Estimated by a model fitted to DFT

When I41/amd YSi2(001) on P4/nmm SnO(001) is calculated with estimated r2SCAN+rVV10 (remark: this method failed a lab check: work of separation), the work of separation (WoS) is 0.93 J/m².
We ran estimated r2SCAN+rVV10 on HfSi$_{2}$(001)/Ag(111) and found that its work of separation (WoS) is 2.08 J/m².
When P63mc BeO(10-10) on I4/mcm Ba3TiS5(001) is calculated with estimated r2SCAN+rVV10, the work of separation (WoS) is 0.56 J/m².
When Fdd2 Y3Ge5(001) on R-3m Al4C3(0001) is calculated with estimated r2SCAN+rVV10 (remark: this method failed a lab check: work of separation), the work of separation (WoS) is 0.93 J/m².
When YZn(100)/ZnAl$_{2}$S$_{4}$(100) is calculated with estimated r2SCAN+rVV10 (remark: this method failed a lab check: work of separation), the work of separation (WoS) is 2.43 J/m².
When Pm-3m ScPt3(110) on Fm-3m Pt(111) is calculated with estimated r2SCAN+rVV10, the work of separation (WoS) is 3.93 J/m².
We ran estimated r2SCAN+rVV10 on P63/mmc Cr2AlC(0001) on Cmcm CaAg(001) and found that its work of separation (WoS) is 2.37 J/m².
We ran estimated r2SCAN+rVV10 on MgPSe$_{3}$(0001)/CeO$_{2}$(111) and found that its work of separation (WoS) is 0.6 J/m².
When NbB(001)/Hf$_{5}$Ge$_{3}$(10-10) is calculated with estimated r2SCAN+rVV10, the work of separation (WoS) is 4.86 J/m².
We ran estimated r2SCAN+rVV10 on Fm-3m Fe3Al(110) on C2/m Ta2Te3(20-1) and found that its work of separation (WoS) is 1.02 J/m².
When SrSi$_{6}$N$_{8}$(110)/CaF$_{2}$(110) is calculated with estimated r2SCAN+rVV10, the work of separation (WoS) is 1.01 J/m².
When Co$_{2}$B(101)/Mo$_{3}$Ga(100) is calculated with estimated r2SCAN+rVV10, the work of separation (WoS) is 4.51 J/m².
We ran estimated r2SCAN+rVV10 on CaCO$_{3}$(10-11)/NaNO$_{3}$(10-11) and found that its work of separation (WoS) is 0.93 J/m².
When FeCo(110)/RuSb$_{2}$(010) is calculated with estimated r2SCAN+rVV10 (remark: this method failed a lab check: work of separation), the work of separation (WoS) is 2.3 J/m².
We ran estimated r2SCAN+rVV10 on hexagonal NbN(10-10)/MgSb$_{2}$O$_{6}$(001) (remark: this method failed a lab check: work of separation) and found that its work of separation (WoS) is 1.98 J/m².
We ran estimated r2SCAN+rVV10 on Imma BaAg2(112) on P4/nmm NaMgAs(101) (remark: this method failed a lab check: work of separation) and found that its work of separation (WoS) is 0.99 J/m².
We ran estimated r2SCAN+rVV10 on Pm-3m BaMoO3(110) on Fm-3m ZrO2(110) (remark: this method failed a lab check: work of separation) and found that its work of separation (WoS) is 1.96 J/m².
When Li$_{2}$Se(110)/SrCO$_{3}$(001) is calculated with estimated r2SCAN+rVV10, the work of separation (WoS) is 0.68 J/m².
When V(110)/PtSi(011) (MnP type) is calculated with estimated r2SCAN+rVV10 (remark: this method has passed no lab check, and failed one on pairs that react), the interfacial cleavage energy is 3.99 J/m².
We ran estimated r2SCAN+rVV10 on Ag$_{3}$Sn(100)/V$_{2}$AlC(0001) and found that its work of separation (WoS) is 3.51 J/m².
When CoAl(100)/Ni$_{2}$Si(100) is calculated with estimated r2SCAN+rVV10, the work of separation (WoS) is 5.24 J/m².
When FeCo(110)/YGe$_{3}$(010) is calculated with estimated r2SCAN+rVV10, the work of separation (WoS) is 3.89 J/m².
We ran estimated r2SCAN+rVV10 on Fd-3m MgAl2O4(110) on Fm-3m Li2S(110) and found that its work of separation (WoS) is 1.28 J/m².
We ran estimated r2SCAN+rVV10 on Pb(111)/Ag$_{2}$SeO$_{4}$(001) (remark: this method failed a lab check: work of separation) and found that its work of separation (WoS) is 0.82 J/m².
We ran estimated r2SCAN+rVV10 on Sr(0001)/Mo(100) and found that its work of separation (WoS) is 1.69 J/m².
We ran estimated r2SCAN+rVV10 on SrSn$_{2}$As$_{2}$(0001)/Ni$_{3}$Ge(100) and found that its work of separation (WoS) is 2.27 J/m².
We ran estimated r2SCAN+rVV10 on Sn(101)/BaAu$_{2}$P$_{4}$(011) (remark: this method failed a lab check: work of separation) and found that its work of separation (WoS) is 1.01 J/m².
When SrAg$_{5}$(0001)/NdGaO$_{3}$(110) is calculated with estimated r2SCAN+rVV10 (remark: this method failed a lab check: work of separation), the work of separation (WoS) is 1.18 J/m².
We ran estimated r2SCAN+rVV10 on Im-3 CoSb3(110) on Fm-3m PbSe(110) and found that its work of separation (WoS) is 0.97 J/m².
When Ta$_{5}$Si$_{3}$(101)/Sn(100) is calculated with estimated r2SCAN+rVV10, the work of separation (WoS) is 2.61 J/m².
When TmMg(110)/Nb$_{3}$Ge(100) is calculated with estimated r2SCAN+rVV10, the work of separation (WoS) is 2.98 J/m².
When Co(0001) on OsO2(110) (rutile structure) is calculated with estimated r2SCAN+rVV10 (remark: this method has passed no lab check, and failed one on pairs that react), the interfacial cleavage energy is 2.56 J/m².